Within ML-r²SCAN, Ir2NbGa in P4/mmm, #123 is found to have a product of resistivity and electron mean free path along the most favourable axis of 8.7 ×10⁻¹⁶ Ω m². Within ML-r²SCAN, HfTi2Ga4 in I4/mmm, #139 is found to have a product of resistivity and electron mean free path along the most favourable axis of 13.5 ×10⁻¹⁶ Ω m². Within ML-r²SCAN, Y6Ru5Ir in Cmmm, #65 is found to have a product of resistivity and electron mean free path along the most favourable axis of 9.6 ×10⁻¹⁶ Ω m². Y3Hf12ZnO8 in P6/mmm, #191 was studied in ML-r²SCAN, where its product of resistivity and electron mean free path along the most favourable axis equals 21.6 ×10⁻¹⁶ Ω m². Within ML-r²SCAN, Pd7GaSn2 in I4/mmm is found to have a product of resistivity and electron mean free path along the most favourable axis of 14.1 ×10⁻¹⁶ Ω m². Ba2Zn3Cu6Ge12Au8 in R3m, #160 was studied in ML-r²SCAN, where its product of resistivity and electron mean free path along the most favourable axis equals 16.0 ×10⁻¹⁶ Ω m². Within ML-r²SCAN, LaTi2Fe9 in R-3m, #166 is found to have a product of resistivity and electron mean free path along the most favourable axis of 18.6 ×10⁻¹⁶ Ω m². Within ML-r²SCAN, Ca2Mg17 in C2, #5 is found to have a product of resistivity and electron mean free path along the most favourable axis of 17.2 ×10⁻¹⁶ Ω m². Sr20Y4Sb6Au3N6 in I4/mmm, #139 was studied in ML-r²SCAN+rVV10, where its product of resistivity and electron mean free path along the most favourable axis equals 59.4 ×10⁻¹⁶ Ω m². Within ML-r²SCAN, Ti2CoGeSi in C2/m is found to have a product of resistivity and electron mean free path along the most favourable axis of 19.9 ×10⁻¹⁶ Ω m². BaCu3Ge2 in P63/mmc was studied in ML-r²SCAN, where its product of resistivity and electron mean free path along the most favourable axis equals 10.5 ×10⁻¹⁶ Ω m². Within ML-r²SCAN, Nb3V3Pt2 in Pmm2, #25 is found to have a product of resistivity and electron mean free path along the most favourable axis of 17.0 ×10⁻¹⁶ Ω m². Within ML-r²SCAN, MnNiIrPt in R-3m, #166 is found to have a product of resistivity and electron mean free path along the most favourable axis of 8.5 ×10⁻¹⁶ Ω m². Zr2PtN in Cmcm, #63 was studied in ML-r²SCAN, where its product of resistivity and electron mean free path along the most favourable axis equals 9.9 ×10⁻¹⁶ Ω m². MgAgAu in Cm was studied in ML-r²SCAN, where its product of resistivity and electron mean free path along the most favourable axis equals 9.6 ×10⁻¹⁶ Ω m². Within ML-r²SCAN, LaIr3P2 in C2/m, #12 is found to have a product of resistivity and electron mean free path along the most favourable axis of 31.0 ×10⁻¹⁶ Ω m². CaOs5Mg7 in Imm2 was studied in ML-r²SCAN, where its product of resistivity and electron mean free path along the most favourable axis equals 15.8 ×10⁻¹⁶ Ω m². La2Au3Sb4Ge in P-4m2, #115 was studied in ML-r²SCAN, where its product of resistivity and electron mean free path along the most favourable axis equals 19.1 ×10⁻¹⁶ Ω m². ZrTa5C5 in Cm, #8 was studied in ML-r²SCAN, where its product of resistivity and electron mean free path along the most favourable axis equals 16.4 ×10⁻¹⁶ Ω m². Within ML-r²SCAN, SrY2InC in P4/mmm is found to have a product of resistivity and electron mean free path along the most favourable axis of 19.4 ×10⁻¹⁶ Ω m². Within ML-r²SCAN, Sr2Cu4Al3Sn in P4mm, #99 is found to have a product of resistivity and electron mean free path along the most favourable axis of 11.4 ×10⁻¹⁶ Ω m². Sr2Cu2Sb2Au4Se11 in P31m was studied in ML-r²SCAN+rVV10, where its product of resistivity and electron mean free path along the most favourable axis equals 59.3 ×10⁻¹⁶ Ω m². Within ML-r²SCAN, Mg2NiHf9 in P4/mmm, #123 is found to have a product of resistivity and electron mean free path along the most favourable axis of 16.8 ×10⁻¹⁶ Ω m². Within ML-r²SCAN, Ca2Ag8Br3F21 in I4/mmm is found to have a product of resistivity and electron mean free path along the most favourable axis of 38.4 ×10⁻¹⁶ Ω m². Within ML-r²SCAN, Y3Ni11Ge4 in P63/mmc, #194 is found to have a product of resistivity and electron mean free path along the most favourable axis of 18.2 ×10⁻¹⁶ Ω m². Within ML-r²SCAN, Zr2NbPt8 in C2/m, #12 is found to have a product of resistivity and electron mean free path along the most favourable axis of 17.8 ×10⁻¹⁶ Ω m². Se3W3P2 in Pmm2, #25 was studied in ML-r²SCAN, where its product of resistivity and electron mean free path along the most favourable axis equals 59.3 ×10⁻¹⁶ Ω m². Sr2Pt2Ir in Immm was studied in ML-r²SCAN, where its product of resistivity and electron mean free path along the most favourable axis equals 10.4 ×10⁻¹⁶ Ω m². Within ML-r²SCAN, Na2PdZn3 in Fmmm, #69 is found to have a product of resistivity and electron mean free path along the most favourable axis of 11.2 ×10⁻¹⁶ Ω m². Y3Zn3Ga2 in Cmcm, #63 was studied in ML-r²SCAN, where its product of resistivity and electron mean free path along the most favourable axis equals 20.2 ×10⁻¹⁶ Ω m². Within ML-r²SCAN, La8IrZn2 in C2/m is found to have a product of resistivity and electron mean free path along the most favourable axis of 22.2 ×10⁻¹⁶ Ω m². Within ML-r²SCAN, Ni5CuGe3 in P63/mcm, #193 is found to have a product of resistivity and electron mean free path along the most favourable axis of 9.7 ×10⁻¹⁶ Ω m².